Machine-learning estimates, not calculations

Ru₅Si₃(010) (Pbam) on a FeCo(110) (Pm3̄m) substrate by ML-predicted r²SCAN+rVV10 → work of interfacial separation 4.3 J/m²
Ac(111) (Fm3̄m) on a RbHoO₂(101̄1) (R3̄m) substrate by ML-predicted r²SCAN+rVV10 (remark: this method failed a lab check: work of separation) → work of interfacial separation 0.9 J/m²
SnTe(111) (Fm3̄m) on a SiO₂(100) (P4₃2₁2) substrate by ML-predicted r²SCAN+rVV10 → work of interfacial separation 2 J/m²
MgTiO₃(101̄4) (R3̄) on a NiSi₃P₄(102) (I4̄2m) substrate by ML-predicted r²SCAN+rVV10 → work of interfacial separation 1 J/m²
V₂AlC(0001) (P6₃/mmc) on a NbAs(001) (I4₁md) substrate by ML-predicted r²SCAN+rVV10 → work of interfacial separation 4.9 J/m²
NaI(100) (Fm3̄m) on a SiC₂N₄(110) (Pn3̄m) substrate by ML-predicted r²SCAN+rVV10 → work of interfacial separation 0.2 J/m²